Neural-network predictions for materials that may not exist:

crystal, symmetry, theory, saturation magnetic polarisation J_s [T]
rhombohedral Si4Co5Al, "R-3m, #166", ML-DFT (r2SCAN), 0.339